Estimates, from a fitted model

Columns: ML-estimated Hill shear modulus [GPa]; ML-estimated volume per atom [Å³ per atom]; ML-estimated thermal conductivity [W/(m K)]; ML-estimated highest phonon frequency [cm⁻¹]
Eu0.75La0.25FeAs2: 41.7 20.8 2.08 260
Cs3AlTlZnF9: 18.8 18.02 0.73 555
Be2CoF11Na5: 23.5 11.99 1.93 818
K2PtSe2: 15.7 26.9 1.57 224
Zn2PbO4: 45.6 12.26 4.27 618
SrSm2Fe2O7: 74 12.56 3.73 662
trigonal Ni5Si [P-3m1]: 86 10.85 28.7 361
Mn3Ga4H12N6O30: 18.0 10.27 1.57 2964
Cs0.2K0.8CuF3: 25.4 14.28 1.73 528
tetragonal Sm2SrCr2O7 [I4/mmm]: 96 12.17 2.75 704
FCu3Si4: 53 14.36 28.3 449
BaZr2H2O4: 55 13.47 3.11 1305
GdCdSnAs3: 28.4 25.2 1.70 231
Bi0.65Sb1.35Te3: 19.3 32.4 1.19 155
TiGa0.69Si1.31: 93 14.94 20.0 440
YN2C2: 25.1 15.48 6.0 2591
Si2CS: 42.2 15.54 39.0 885
cesium zinc trifluoride (CsZnF3): 23.0 17.15 2.01 415
SrMn1.87Cr0.13BiO6: 66 12.15 2.04 665
PbNd2PdSe5: 28.5 24.9 0.90 210
Co5Se2: 40.9 13.53 2.31 305
Cs2As3P3O13: 16.8 16.58 1.68 1115
Yb2BaAl2O7: 76 12.49 3.69 796
NbP0.9215As0.0285: 115 15.91 18.4 403
Be2AgF5: 20.3 11.86 1.96 899
MgCu2B: 59 11.86 69 600
Sm2Al2CdO7: 92 11.41 2.57 743
Sr2Ge2O7: 43.0 14.90 3.02 858
Ti3AlCB: 124 12.79 31.0 727
H2Pb6Se13: 12.1 25.7 0.61 912
Nb0.17Ir0.83: 198 14.57 58 204
Cd0.06Mg1.94Si0.44Sn0.55Bi0.01: 37.4 23.8 2.98 274